Wherever a method is named below, the value is a machine-learned estimate of what it would give, not a calculation or measurement. Some random noise has been added.

Using surrogate HSE06, we find that the neutral complex binding energy for a vacant Ti site and substitutional Te on the O site on neighbouring sites in anatase TiO2 is 7.0 eV.
For an added Cr atom on top of the layer directly beside a vacant W site in monolayer WSe2 (remark: all defects neutral), the pairwise binding energy at the surrogate HSE06 level of theory is 5.4 eV.
Property: relaxed work of separation; system: the Au(001)/TiSi(110) (FeB structure) interface after the addition of 12.6 atoms of N per square nanometre (remark: this method has passed no lab check, and failed one on pairs that react); surrogate r2SCAN+rVV10 value: 1.7 J/m².
Within surrogate r2SCAN, the interfacial work of separation for an overlayer of Mo(110) on N-ended ε-Fe2N-type Ta2N(11-21) with H at 0.44 monolayer coverage at the buried interface (remark: not checked against measurements) comes to about 2.4 J/m².
Within surrogate r2SCAN+rVV10, the work of separation (relaxed separated slabs minus the joined interface, per unit area, with the impurity on its preferred side) for Pb(111)/MoSi2(001) (molybdenum disilicide structure) with a sheet density of 4.9e14 Ti atoms per cm² between film and substrate (remark: this method has passed no lab check, and failed one on pairs that react) comes to 2.1 J/m2.
In the surrogate r2SCAN description of ScB2 on Si(001) with the S-on-Si substitution at the interface (remark: an idealized interface), the segregation energy is -3.3 eV.
The short answer is that the surrogate r2SCAN solute segregation energy (energy with the dopant at its preferred interface site less that with it in the semiconductor) for a single Nb interstitial at the interface of Si(110) with an overlayer of ScGa3 (remark: an idealized interface) is -1.9 eV.
The surrogate HSE06 number for the defect-pair binding energy (all species neutral, positive for attraction) of the 1NN complex of a single Sc interstitial with a single C atom replacing Ge in quartz-type GeO2 is 1.6 eV.
The surrogate r2SCAN functional places the relaxed work of adhesion for TiN(001) on La-ended La2SiO5(010) (X1 oxyorthosilicate structure) with 13.7 H atoms per square nanometre where the two meet (remark: not checked against measurements) at 0.61 J/m².
Going by surrogate HSE06, the neutral complex binding energy for the As_Ge substitutional defect next to Pd occupying one Si site in SiGe (F-43m) should be about 2.0 eV.
As for Bi on a host lattice site in the interfacial region of Zr2Si (relaxed from COD 2310931)/Si(111) (remark: an idealized interface), the segregation energy (negative when the best interface site is more stable than a site inside the semiconductor) with surrogate r2SCAN comes out at -1.0 eV.
Within the surrogate HSE06 approximation, the neutral-pair binding energy for Fe occupying one Si site with a single vanadium interstitial as its nearest neighbour in silicon takes the value about 2.6 eV.
For a complex of a single Sc interstitial and Te substituting for O at nearest-neighbour separation in SrTiO3 (I4/mcm), we find the surrogate HSE06 pairing energy (isolated neutral defects minus neutral pair, positive if bound) to be 0.9 eV.
